TbSI (I4/mmm) was studied in ML-r2SCAN+rVV10, where its r2SCAN-BTE orientationally averaged lattice thermal conductivity at 300 K in the isotopically pure limit equals 2.12 W m-1 K-1.